Predictions of a model fitted to DFT for known or invented materials (not calculations).

When MoB on CdZnTe₂(110) is calculated with ML-r²SCAN, the areal energy density of the interface is 1.86 J/m2.

When Pt on ZnO(0001) is calculated with ML-r²SCAN, the areal energy density of the interface is 1.40 J/m2.